* LaGaO3/NaTa0.5Nb0.5O3 heterojunction grown on SrTiO3(001): an ML model of a dielectric-dependent hybrid with spin–orbit coupling (remark: this method failed a lab check) CBO (NaTa0.5Nb0.5O3 − LaGaO3) -2.00 eV